| Compound | Space group | System | Method | Remark | Result |
|---|---|---|---|---|---|
| C28H32ClCuN8Se4 | No. 82 | - | ML-r2SCAN + SOC | - | valence spin splitting 4.3 meV |
| Y2Ni7Al12 | No. 38 | - | ML-r2SCAN meta-GGA | - | width of hyperbolic range 0.00 eV |
| Y4Tl2O | No. 11 | - | ML-r2SCAN meta-GGA | - | resistivity times mean free path 68 ×10⁻¹⁶ Ω m² |
| Sr3Ga13HgSbS22 | No. 2 | - | ML-r2SCAN+rVV10 | - | vibrational free energy (100 K) 34 meV/atom |
| BiAuGa3 | No. 63 | - | ML-r2SCAN meta-GGA | - | unscreened plasma energy of free electrons 5.5 eV |
| Zr2NbO2N3 | No. 36 | - | ML-r2SCAN shifted to the HSE06 gap | - | onset of direct absorption at 10 per μm 3.6 eV |
| Fm-3m CaF2(111)/Pm-3m BaZrO3(110) interface | - | - | ML-r2SCAN+rVV10 | - | shortest distance across 2.2 Å |
| Cu2ZnCSe4 | Pmn21 | at 300 K | ML-r2SCAN meta-GGA | - | tunnelling percent of conductivity 4 |
| Nb2TiFe | No. 225 | - | ML-r2SCAN meta-GGA | - | permittivity at 633 nm (ε2) 28 |
| AgGaS2 | I-42d | - | ML-r2SCAN+rVV10 | - | highest longitudinal phonon frequency at gamma 384 cm-1 |
| amorphous Ti7Se50Ga43 | - | - | ML-r2SCAN+rVV10 | a learned potential made the glass | mean coordination 4 |
| SrGa2SiS6 | No. 1 | - | ML-r2SCAN meta-GGA | - | vibrational free energy (1000 K) -338 meV/atom |
| Ag3Si | No. 25 | - | ML-r2SCAN meta-GGA | - | interband ε2 (0.75 eV) 42 |
| WTaO4 | Cc | - | ML-r2SCAN meta-GGA | - | net magnetic moment 0.00 μB/atom |
| Cs2Co3Te4 | No. 72 | at 300 K | ML-r2SCAN meta-GGA | - | lattice thermal conductivity in 100 nm grains 0.8 W/(m K) |
| Li4Ca3Ge2N6 | No. 60 | - | ML-r2SCAN meta-GGA | - | electron polaron mass 0.5 m_e |
| InAg2BSe2S2 | No. 2 | - | ML-r2SCAN meta-GGA | - | reflectance below the gap 0.20 |
| LaSc2AgZn | No. 107 | - | ML-r2SCAN meta-GGA | - | reflectance (450 nm) 52 % |
| P6_3/mmc Ta2GaC(0001)/Fm-3m Li2O(111) interface, lattice match 2 | - | - | ML-r2SCAN+rVV10 | - | shortest distance across 2.6 Å |
| Ca2GaSbSe5 | P21 | - | ML-r2SCAN meta-GGA | - | largest longitudinal d 13 pC/N |
| La2Ni4SbAs3 | No. 115 | - | ML-r2SCAN meta-GGA | - | permittivity at 633 nm (ε1) 3 |
| Ta2NbMn | No. 123 | - | ML-r2SCAN meta-GGA | - | interband ε2 (1 eV) 32 |
| Ca4Zn2Ni3Sn4Pd2 | No. 35 | - | ML-r2SCAN meta-GGA | - | transverse sound speed 2.3 km/s |
| Li4Zr3TiCo4S16 | No. 62 | - | ML-r2SCAN meta-GGA | - | predicted least direct gap slope with log volume 0.8 eV |
| P2_1/c NdSe2(100) grown on R-3c AlF3(10-14) | - | - | ML-r2SCAN+rVV10 with HSE06 band edges | 4f levels left out | conduction offset (film less substrate) -3.4 eV |
| V2Si4O11 | No. 2 | - | ML-r2SCAN+U | - | largest atomic moment 1.5 μB |
| Mn2GeO5 | No. 13 | - | ML-r2SCAN+U | - | electron density of states mass 4 m_e |
| PtCuSb4 | No. 14 | - | ML-r2SCAN meta-GGA | - | magnetisation 0.02 T |
| In3Se2S | No. 189 | - | ML-r2SCAN+rVV10 shifted to the HSE06 gap | - | birefringence at 589 nm 0.11 |
| YbRhGe | No. 194 | - | ML-r2SCAN meta-GGA | - | Poisson ratio 0.34 |
| ZrPt5Au2 | No. 69 | - | ML-r2SCAN meta-GGA | - | colour CIELAB (L*) 83 |
| In2GeTe4 | No. 85 | V_{Te} center | ML-HSE06 hybrid DFT | further charges may be stable | transition level below conduction band (0/-1) 0.4 eV |